Machine-learning estimates, not calculations

Within ML-estimated r2SCAN+rVV10, niobium(110) on top of tantalum disilicide (0001) (remark: this method has passed no lab check, and failed one on pairs that react) is found to have an ideal work of separation of 4.8 J/m².